Properties predicted by machine learning for possibly hypothetical materials (not simulated directly).

InRe3N6 [P6322]; ML-DFT (r2SCAN) (remark: without LO-TO splitting); highest zone-center phonon: 858 cm-1
LuScO3 [Imma]; ML-PBE0 (remark: without LO-TO splitting); highest zone-center phonon: 707 cm-1
Li2MgGeO4 [Pmn21]; ML-r2SCANh (remark: without LO-TO splitting); highest zone-center phonon: 772 cm-1
Ca3HfZr3Cd3O14 [P2]; ML-r2SCANh (remark: without LO-TO splitting); highest zone-center phonon: 726 cm-1
CuTe [Pbca]; ML-DFT (r2SCAN) (remark: without LO-TO splitting); highest zone-center phonon: 193 cm-1
Be2SeS [P3m1]; ML-HSEsol (remark: without LO-TO splitting); highest zone-center phonon: 651 cm-1
Sr3Mn2O8 [R-3m]; ML-r2SCAN+U (remark: without LO-TO splitting); highest zone-center phonon: 862 cm-1
Na2SrLi2CaSn2Se8 [P-1]; ML-r2SCAN+rVV10 (remark: without LO-TO splitting); highest zone-center phonon: 327 cm-1
GdGa23B8N32 [P1]; ML-DFT (r2SCAN) (remark: without LO-TO splitting); highest zone-center phonon: 1062 cm-1
Na2ZnI4 [Pnma]; ML-DFT (r2SCAN) (remark: without LO-TO splitting); highest zone-center phonon: 201 cm-1
Lu11Y5O24 [C2]; ML-DFT (r2SCAN) (remark: without LO-TO splitting); highest zone-center phonon: 613 cm-1
Cd2TeSe [I-42d]; ML-r2SCAN+rVV10 (remark: without LO-TO splitting); highest zone-center phonon: 182 cm-1
Ra2SiO2S2 [P21/m]; ML-DFT (r2SCAN) (remark: without LO-TO splitting); highest zone-center phonon: 878 cm-1
BaB4S7 [Pmn21]; ML-DFT (r2SCAN) (remark: without LO-TO splitting); highest zone-center phonon: 771 cm-1
Sr2PaAs3 [C2/c]; ML-r2SCAN+rVV10 (remark: without LO-TO splitting); highest zone-center phonon: 205 cm-1
CaAg2HfS4 [I222]; ML-DFT (r2SCAN) (remark: without LO-TO splitting); highest zone-center phonon: 351 cm-1
MgBeAl3BO8 [Pmn21]; ML-DFT (r2SCAN) (remark: without LO-TO splitting); highest zone-center phonon: 1062 cm-1
Cs2BiSb2 [P4122]; ML-r2SCAN+rVV10 (remark: without LO-TO splitting); highest zone-center phonon: 176 cm-1
FeZr2S4 [Cm]; ML-DFT (r2SCAN) (remark: without LO-TO splitting); highest zone-center phonon: 369 cm-1
TmOF [R-3m]; ML-DFT (r2SCAN) (remark: without LO-TO splitting); highest zone-center phonon: 518 cm-1
Ca3Cu2Sc2O5Se2 [I4/mmm]; ML-DFT (r2SCAN) (remark: without LO-TO splitting); highest zone-center phonon: 729 cm-1
BiVO4 [I41/amd]; ML-DFT (r2SCAN) (remark: without LO-TO splitting); highest zone-center phonon: 890 cm-1
Na2Ca(SO4)2·H2O [P21/m]; ML-DFT (r2SCAN) (remark: without LO-TO splitting); highest zone-center phonon: 3640 cm-1
WPd5Ag2 [I4/mmm]; ML-DFT (r2SCAN) (remark: without LO-TO splitting); highest zone-center phonon: 225 cm-1
InO(OH) [Pmn21]; ML-r2SCAN+U (remark: without LO-TO splitting); highest zone-center phonon: 2714 cm-1
Mg2GeS3 [P-3m1]; ML-DFT (r2SCAN) (remark: without LO-TO splitting); highest zone-center phonon: 339 cm-1
SrFeSi2O6 [P63/mcm]; ML-r2SCAN+U (remark: without LO-TO splitting); highest zone-center phonon: 1043 cm-1
LiUO2(BO3) [Pbcm]; ML-DFT (r2SCAN) (remark: without LO-TO splitting); highest zone-center phonon: 1409 cm-1
Ba5SeS4 [I-4m2]; ML-DFT (r2SCAN) (remark: without LO-TO splitting); highest zone-center phonon: 213 cm-1
Cr4N23 [P63/mmc]; ML-DFT (r2SCAN) (remark: without LO-TO splitting); highest zone-center phonon: 2433 cm-1
Ag2ZrSeO6 [R-3]; ML-DFT (r2SCAN) (remark: without LO-TO splitting); highest zone-center phonon: 771 cm-1
RbNa3S2 [C2/m]; ML-DFT (r2SCAN) (remark: without LO-TO splitting); highest zone-center phonon: 263 cm-1